Machine-learning estimates, not calculations

Calculations on cubic sodium bromide (110) on orthorhombic BaPdS2(110) with estimated r²SCAN+rVV10 yield a work of separation of 0.3 J/m².

Calculations on P6/mmm NbAu2(10-11) on F-43m GaAs(110) with estimated r²SCAN+rVV10 (remark: this method failed a lab check: work of separation) yield a work of separation of 1.7 J/m².

Calculations on cubic platinum(110) on orthorhombic neodymium scandate (001) with estimated r²SCAN+rVV10 (remark: this method failed a lab check: work of separation) yield a work of separation of 2.3 J/m².

With estimated r²SCAN+rVV10, we obtain for P63/mmc Nb2GaC(0001) on Pm-3m LaZn(111) a work of separation of 3.2 J/m².

With estimated r²SCAN+rVV10, we obtain for P4/mmm MnPt(110) on P63/mmc ScTe(10-13) a work of separation of 2.5 J/m².

Calculations on cubic terbium monotelluride (100) on tetragonal Mn2Au(001) with estimated r²SCAN+rVV10 yield a work of separation of 1.8 J/m².

Calculations on tetragonal molybdenum dioxide (001) on cubic LaNi2(100) with estimated r²SCAN+rVV10 yield a work of separation of 2.7 J/m².

Calculations on orthorhombic strontium pyroniobate (010) on tetragonal cadmium tin phosphide (100) with estimated r²SCAN+rVV10 yield a work of separation of 0.2 J/m².

With estimated r²SCAN+rVV10, we obtain for P3221 SiO2(10-10) on I41/amd LuVO4(110) a work of separation of 2 J/m².

Calculations on tantalum nitride (10-10) [P-62m] on cubic potassium sulfide (110) with estimated r²SCAN+rVV10 (remark: this method failed a lab check: work of separation) yield a work of separation of 1.8 J/m².

Calculations on hexagonal holmium(0001) on cubic VRh3(100) with estimated r²SCAN+rVV10 yield a work of separation of 4.5 J/m².

With estimated r²SCAN+rVV10, we obtain for Pt3Sn(111) on RuSi(110) (caesium chloride structure) (remark: this method has passed no lab check, and failed one on pairs that react) a work of separation of 3.2 J/m².